Every entry in this file is a machine-learned estimate of what the listed functional would return, not a calculated or measured result. Some random noise has been added.

For reference, the ML-predicted DFT (r2SCAN) segregation energy per atom (most stable interface position minus a position inside the semiconductor) for a single Be atom replacing Ge located at the Ge(110)/ZrSi boundary (remark: an idealized interface) is -1.2 eV.
[ML-predicted hybrid DFT (HSE06)] The binding energy (positive if they attract) (between neutral defects) for a vacancy of Zn next to Si on Te's site in ZnTe (F-43m) is 0.7 eV.
Note that the ML-predicted hybrid DFT (HSE06) binding energy of the complex for neutral pair from neutral constituents (energy cost of separating the pair) for a vacancy of O next to interstitial Mn in alpha-SnO (P4/nmm) is 1.1 eV.
With ML-predicted hybrid DFT (HSE06), the binding energy for neutral defects (positive if bound) for the Co_{Si}–Pt_{Si} pair in diamond cubic silicon is 0.8 eV.
In the ML-predicted DFT (r2SCAN) description of a substitutional Mg atom at the plane of contact between BaGe6 and Si(110) (remark: an idealized interface), the segregation energy per dopant atom is -2.8 eV.
With ML-predicted r²SCAN+rVV10, the relaxed adhesion energy (work per area to split the interface, minimized over which surface keeps the impurity) for Tl(0001) on MgB2(10-11) with B impurities at 8.7e14 cm⁻² trapped beneath the film (remark: this method has passed no lab check, and failed one on pairs that react) is 1.1 J/m².
Evaluating the neutral-interstitial binding energy for the complex formed when a single vanadium interstitial joins a complex of one vacancy and two Sb on adjoining lattice sites in Si with ML-predicted hybrid DFT (HSE06) gives about 2.6 eV.
Turning to tetragonal zirconia-structured HfO2(101) coated with Re(0001), with 11.1 atoms of B per square nanometre at the boundary (remark: not checked against measurements), the ML-predicted DFT (r2SCAN) relaxed separation energy per unit area amounts to about 1.40 J/m².
If ML-predicted DFT (r2SCAN) is used for Al at a site normally held by Si at the boundary between Si(100) and a film of Ga2O3 (remark: an idealized interface; a learned potential made the glass), the resulting best-site segregation energy (interface minus semiconductor interior) is about -0.31 eV.
The ML-predicted DFT (r2SCAN) value of the interfacial segregation energy (energy at the preferred interface site, taking the semiconductor interior as zero) for one Ru atom in an interstitial position located at the SiGe(100)/Tm boundary (remark: an idealized interface) is -2.1 eV.
Property: E_bind (neutral pair from neutral constituents, energy released on pairing); system: a Fe interstitial defect neighboring a substitutional Cl dopant in Si (silicon); ML-predicted hybrid DFT (HSE06) value: 1.83 eV.
Result for the N-Be pair (N<sub>P</sub>–Be<sub>In</sub>) in zinc-blende indium(III) phosphide, ML-predicted hybrid DFT (HSE06) level, binding energy E<sub>b</sub> (> 0 is attractive) for neutral pair from neutral constituents: about 0.21 eV.
The entry for Ge on the Si sublattice located at the Si(111)/Mo3Si (A15) boundary (remark: an idealized interface) records the ML-predicted DFT (r2SCAN) interface segregation energy (referenced to the dopant inside the semiconductor, negative if the best interface site attracts it) as 0.5 eV.
For the E_bind (neutral defects, > 0 is attractive) for an As–W defect pair (As_Si–Wᵢ) in Si, the ML-predicted hybrid DFT (HSE06) value is 0.1 eV.
ML-predicted hybrid DFT (HSE06) | Sb on N's site next to vanadium on Si's site in beta-Si3N4 (P63/m) | binding energy (positive if they attract) (between neutral defects) | 1.1 eV
